Estimated by a model fitted to DFT

Task: estimate the ML-predicted HSE06 result for F on the O site next to a Be_i interstitial in monoclinic ZrO2 (remark: shallow levels aren't counted).
Answer: location of ε(+1/-1) above the valence band edge 4.84 eV

Q: What does surrogate HSE06 give for a single Cr interstitial immediately neighbouring the Cu_i defect in m-HfO2 (remark: shallow levels aren't counted)?
A: The thermodynamic charge transition level (+3/+2) from the valence band is 2.64 eV.

Task: estimate the ML-HSE06 result for an Al atom occupying a B site next to a vacant B site in zinc-blende BAs.
Answer: binding energy with pair and constituents neutral 0.44 eV

Q: What does ML-HSE06 give for the F_As-S_As complex in zinc-blende GaAs?
A: The binding energy (Fermi level at the conduction band's bottom) is 1.06 eV.

Q: What does ML-HSE06 give for a Ni_i interstitial beside Al replacing a Ga atom in alpha-GaN?
A: The binding energy for E_F pinned at the conduction band's bottom is 0.05 eV.

Q: What does ML-estimated r2SCAN give for Na on the Be site paired with a Be vacancy in the -3 charge state in wurtzite BeO?
A: The migration barrier is 2.25 eV.

Q: What does ML-HSE06 give for the first-neighbour pair formed by As at a site normally held by Si and a single Mn atom replacing C in 3C-SiC (F-43m)?
A: The charge-neutral pair binding energy is 0.82 eV.

Task: estimate the ML-r2SCAN result for mobile interstitial Ta in the +3 charge state in rhombohedral LaAlO3.
Answer: energy barrier for diffusion (excluding formation) 1.78 eV

Q: What does estimated HSE06 give for the As_N-Cu_i pair in sinoite (Si2N2O) (remark: shallow levels aren't counted)?
A: The energy of the +1/-1 transition above the valence band top is 4.48 eV.

Q: What does ML-estimated HSE06 give for one Be atom in place of a host La atom and Mg occupying one La site side by side in hexagonal La2O3?
A: The binding energy, neutral complex from neutral partners is 0.77 eV.

Task: estimate the ML-predicted HSE06 result for migration of interstitial Be in YF3 (Pnma) (orthorhombic, charge +2).
Answer: rate-limiting migration barrier 1.04 eV

Q: What does surrogate HSE06 give for the Al-on-Si substitution directly beside a single Na interstitial in silicon?
A: The binding energy (positive if they attract) (between neutral defects) is 1.71 eV.

Task: estimate the ML-estimated HSE06 result for Br occupying one N site and Sc at a site normally held by Si side by side in β-Si3N4.
Answer: binding energy associated with Br_N(0) + Sc_Si(-1) → Br_N–Sc_Si(-1) 0.5 eV

Task: estimate the ML-predicted HSE06 result for a vacancy left by a missing W atom next to one Mg atom in place of a host W atom in bulk 2H-WS2.
Answer: binding energy for Mg_W(0) + v_W(-1) → Mg_W–v_W(-1) 1.92 eV

Task: estimate the ML-HSE06 result for the V_O-Ni_i pair in MgO (Fm-3m).
Answer: binding energy for all-neutral constituents 1 eV

Task: estimate the ML-HSE06 result for substitutional lanthanum on the tungsten sublattice paired with an extra, interstitial chromium atom in 2H-WSe2 (remark: shallow levels aren't counted).
Answer: transition level for +1/0 relative to the VBM 0.43 eV

Task: estimate the ML-HSE06 result for the nearest-neighbour pair of Cl at a site normally held by O and Li occupying one Sn site in rutile SnO2.
Answer: complex binding energy, Cl_O(+2) + Li_Sn(+1) → Cl_O–Li_Sn(+3) 2.43 eV

Task: estimate the ML-HSE06 result for a complex of Nb in place of one B atom and a K atom at an interstitial site in cubic BN.
Answer: binding energy associated with Nb_B(+2) + K_i(+1) → Nb_B–K_i(+3) -0.94 eV

Task: estimate the ML-estimated r2SCAN result for interstitial Cl atoms [+1] in Y2O3 (bixbyite).
Answer: migration energy 1.58 eV

Task: estimate the ML-estimated HSE06 result for Mg on Hf's site next to Zn on Hf's site in HfZrO4 (Pc) (an ordered alloy) (remark: shallow levels aren't counted).
Answer: transition level for -2/-4 relative to the VBM 1.83 eV

Q: What does surrogate HSE06 give for Cl on N's site next to interstitial vanadium (V, which isn't a vacancy) in wurtzite AlN (P63mc) (remark: shallow levels aren't counted)?
A: The (4+/3+) level relative to the valence band maximum is 1.97 eV.

Task: estimate the ML-HSE06 result for Au at a Ge site paired with interstitial K in germanium (remark: shallow levels aren't counted).
Answer: E(0/-1) − E_VBM 0.42 eV

Task: estimate the estimated HSE06 result for interstitial fluorine next to a Li_i interstitial in ceria (CeO2) (Fm-3m) (remark: shallow levels aren't counted).
Answer: thermodynamic +1/0 level above the valence band 0.88 eV

Task: estimate the ML-estimated HSE06 result for the nearest-neighbour pair of a single H interstitial and the Be_Si substitutional defect in zircon, ZrSiO4.
Answer: binding energy of the complex formed via Be_Si(-1) + H_i(+1) → Be_Si–H_i(0) 1.39 eV